Estimates from a network trained on simulations for real and hypothetical materials (not first-principles results)

ordered LaIn<sub>0.5</sub>Al<sub>2.5</sub> [Amm2] was studied in ML-r2SCAN, where its cohesive energy (E<sub>coh</sub>) equals 3.98 eV/atom.

Within ML-r2SCAN, Au<sub>2</sub>Sn<sub>2</sub>U [I4/mmm] is found to have a cohesive energy (E<sub>coh</sub>) of 4.05 eV/atom.

ordered Pd<sub>3</sub>In<sub>0.5</sub>Ga<sub>0.5</sub> [P4/mmm] was studied in ML-r2SCAN, where its cohesive energy (E<sub>coh</sub>) equals 4.18 eV/atom.

CePm6Th2O15 [Pmc21] was studied in ML-r2SCAN, where its cohesive energy (E<sub>coh</sub>) equals 7.29 eV/atom.

Within ML-r2SCAN+rVV10, Tl2CuTaSe4 [P4/mmm] is found to have a cohesive energy (E<sub>coh</sub>) of 4.08 eV/atom.

Within ML-r2SCAN, BiInSn<sub>14</sub> [P-6m2] is found to have a cohesive energy (E<sub>coh</sub>) of 2.93 eV/atom.

Within ML-r2SCAN+rVV10, magnesium fluoride (MgF<sub>2</sub>) [Pnma] is found to have a cohesive energy (E<sub>coh</sub>) of 4.96 eV/atom.

CsKNb<sub>2</sub>NiPdS<sub>6</sub> [P2<sub>1</sub>/m] was studied in ML-r2SCAN, where its cohesive energy (E<sub>coh</sub>) equals 4.58 eV/atom.